Estimated by a model fitted to DFT

{"compound": "m-hafnium dioxide", "system": "vacant Hf site neighboring Ba on the Hf site", "method": "ML-estimated HSE06", "remark": "shallow levels aren't counted", "(6-/4-) CTL above the VBM [eV]": 3.08}
{"compound": "θ-aluminium oxide", "system": "H interstitial neighboring Sc on the Al site", "method": "surrogate HSE06", "remark": "shallow levels aren't counted", "(1-/1+) CTL above the VBM [eV]": 4.2}